Surrogate-model predictions for known or invented materials

We ran ML-r²SCAN+rVV10 on C6H11AlCl2O (space group P-1) and found that its mean electron mass is 2.9 m_e.

We ran ML-r²SCAN+rVV10 on LiPaTe3 (space group C2/m, no. 12) and found that its mean electron mass is 13.5 m_e.

When SrGa2P2 (space group P21/c, no. 14) (at 300 K) is calculated with ML-r²SCAN+rVV10, the isotopically pure lattice thermal conductivity is 4.4 W/(m K).

We ran ML-r²SCAN+U on V_{O}^{0} in Bi2Mn4O9 (space group Pbam, no. 55) (O-rich) and found that its defect formation energy is 2.97 eV.